Ti4ZnCdHg2O12 (space group P21/m, no. 11) by ML-G0W0 with spin-orbit coupling => estimated band gap 3.2 eV
Pb3NiNb8O24 (space group P2) by ML-DFT-HSE06 => estimated band gap 3.5 eV
Li15Ta7Tl7BiS30 (space group I-42m, no. 121) by ML-HSEsol => estimated band gap 3.0 eV
NaCrTeS (space group Pm) by ML-DFT-HSE06 => estimated band gap 1.0 eV
BaCu2SiTe4 (space group P3121) by ML-DD-r²SCANH with spin-orbit coupling => estimated band gap 1.5 eV
AgHfSbS (space group Pmmn, no. 59) by ML-DFT-HSE06 => estimated band gap 0.0 eV
ScTiSbO6 (space group P21/c) by ML-DFT-HSE06 => estimated band gap 4.3 eV
Sr3Ca(O2)4 (space group I4/mcm) by ML-DFT-HSE06 => estimated band gap 4.8 eV